Estimated by a model fitted to DFT

[ML-predicted HSE06] monoclinic HfO2 [P21/c], complex of a S_O substitution and yttrium in place of one hafnium atom (remark: shallow levels aren't counted): +5/+3 ionization level above the VBM = 1.23 eV
[ML-estimated HSE06] diamond cubic Si [Fd-3m], first-neighbour pair formed by Na at a site normally held by Si and a single Se atom replacing Si (remark: shallow levels aren't counted): energy of the 0/-1 transition above the valence band top = 1.05 eV
[ML-estimated HSE06] tetragonal SrTiO3 [I4/mcm], Ag on Ti's site next to Hf on Ti's site (remark: shallow levels aren't counted): transition level above valence band (-1/-3) = 1.33 eV
[ML-HSE06] alpha-GaN, Be interstitial and a single Hf atom replacing Ga on neighbouring sites (remark: shallow levels aren't counted): location of ε(+3/+1) above the valence band edge = 2.84 eV
[ML-predicted HSE06] 4H-SiC, Pt on Si's site next to Sn on Si's site (remark: shallow levels aren't counted): (-1/-2) level measured from the valence band maximum = 2.54 eV
[ML-HSE06] wurtzite AlN, As on N's site next to Sb on Al's site (remark: shallow levels aren't counted): position of the 0/-1 level above the VBM = 5.24 eV
[ML-predicted HSE06] zinc-blende SiGe, nearest-neighbor pair of a F interstitial and substitutional Sb on the Si sublattice, an ordered alloy (remark: shallow levels aren't counted): position of the +2/0 level above the VBM = 0.01 eV
[ML-estimated HSE06] zinc-blende BAs, nearest-neighbour pair of interstitial Co and Nb at a site normally held by B (remark: shallow levels aren't counted): energy of the +2/+1 transition above the valence band top = 0.45 eV
[surrogate HSE06] monoclinic ZrO2, B_Zr-Zr_O pair (remark: shallow levels aren't counted): ε(+1/0) referenced to the valence band edge = 4.01 eV
[ML-estimated HSE06] θ-Al2O3, nearest-neighbour pair of one W atom in place of a host Al atom and one In atom in place of a host Al atom (remark: shallow levels aren't counted): +3/+2 ionization level above the VBM = 1.75 eV
[ML-predicted HSE06] rock-salt MgO, Y-on-Mg substitution as a nearest neighbour of Y substituting for Mg (remark: shallow levels aren't counted): ε(+2/+1) − E_V = 5.74 eV
[ML-estimated HSE06] c-BN, Li_B-Sr_B pair (remark: shallow levels aren't counted): transition level for 0/-1 relative to the VBM = 1.57 eV
[ML-predicted HSE06] diamond (C), substitutional nitrogen dopant complexed with a substitutional vanadium dopant (remark: shallow levels aren't counted): charge-state transition level (+1/0) referenced to the VBM = 2.37 eV
[surrogate HSE] C-type Y₂O₃, Sn incorporated on the Y sublattice next to the vanadium interstitial (remark: shallow levels aren't counted): transition level above valence band (+2/+1) = 3.43 eV
[ML-HSE06] 2H-MoS2 [P63/mmc], Al on Mo's site next to Y on Mo's site (remark: shallow levels aren't counted): position of the -1/-2 level above the VBM = 0.33 eV
[ML-HSE06] rutile SnO2, C on Sn's site next to Si on O's site (remark: shallow levels aren't counted): transition level above valence band (+6/+4) = 0.95 eV
[ML-estimated HSE06] InGaZnO4 [P2/m], magnesium at a gallium site beside cadmium replacing a zinc atom, an ordered alloy (remark: shallow levels aren't counted): E(0/-1) − E_VBM = 0.58 eV
[ML-predicted HSE06] β-Ga2O3 [C2/m], Ag substituting for Ga as a nearest neighbour of Ti on the Ga sublattice (remark: shallow levels aren't counted): +2/+1 level, VBM-referenced = 0.27 eV
[ML-predicted HSE06] alpha-quartz SiO2 [P3221], interstitial Li in the first coordination shell of one K atom in an interstitial position (remark: shallow levels aren't counted): transition level above valence band (+2/0) = 5.03 eV
[ML-estimated HSE06] alpha-quartz GeO2 [P3121], N on O's site next to S on O's site (remark: shallow levels aren't counted): transition level for +2/+1 relative to the VBM = 1.32 eV
[ML-estimated HSE06] zircon-type HfSiO4, Cd on the Hf site paired with a Mg atom occupying a Si site (remark: shallow levels aren't counted): transition level above valence band (-2/-3) = 2.38 eV
[ML-estimated HSE06] anatase TiO2 [I41/amd], Al_Ti substitution paired with arsenic at an oxygen site (remark: shallow levels aren't counted): thermodynamic +4/+2 level above the valence band = 2.5 eV
[estimated HSE06] bixbyite In2O3, substitutional sulfur on the oxygen sublattice paired with a Si_In substitution (remark: shallow levels aren't counted): thermodynamic +3/+1 level above the valence band = 1.5 eV
[estimated DFT-HSE06] diamond-cubic Ge [Fd-3m], Na on Ge's site next to interstitial vanadium (V, which isn't a vacancy) (remark: shallow levels aren't counted): transition level above valence band (+1/0) = 0.2 eV
[estimated HSE06] Hf0.5Zr0.5O2 in hafnia's polar orthorhombic form, with Hf and Zr in alternate (001) planes, boron in place of one hafnium atom paired with beryllium on the zirconium site (remark: shallow levels aren't counted): E(-3/-5) − E_VBM = 5.5 eV
[surrogate HSE06] zinc-blende GaAs [F-43m], Mn_Ga-Ta_Ga pair (remark: shallow levels aren't counted): energy of the 0/-1 transition above the valence band top = 1.27 eV
[ML-predicted HSE06] bromellite (BeO), single Si atom replacing Be paired with substitutional B on the Be site at nearest-neighbour distance (remark: shallow levels aren't counted): (-3/-4) level measured from the valence band maximum = 8.99 eV
[surrogate HSE06] wurtzite ZnO, Mn on Zn's site next to S on O's site (remark: shallow levels aren't counted): transition level for +1/0 relative to the VBM = 1.11 eV
[surrogate HSE06] ceria (CeO2) [Fm-3m], Mg on the Ce sublattice next to C at a site normally held by O (remark: shallow levels aren't counted): +4/+2 ionization level above the VBM = 2.1 eV
[ML-HSE06] rhombohedral LaAlO3 [R-3c], Se on O's site next to Sn on Al's site (remark: shallow levels aren't counted): transition level above valence band (+1/0) = 4.89 eV